Estimated by a model fitted to DFT

Within ML-predicted r2SCAN+rVV10, a Fm-3m ThP(100)/Fd-3m LaRh2(100) junction is found to have an ideal work of separation of 2.65 J/m^2. Within ML-predicted r2SCAN+rVV10, an I-4 Ni3P(110)/Pm-3m Sc3InN(100) junction is found to have an ideal work of separation of 3.05 J/m^2.